# Estimates from a network trained on simulations for possibly hypothetical materials (not simulated directly)

ML-HSE06 run on BeSe (space group F-43m), platinum atom occupying a beryllium lattice site (Pt_Be) (remark: further charges may be stable) finished: (0/-1) acceptor level above the valence band = 2.2 eV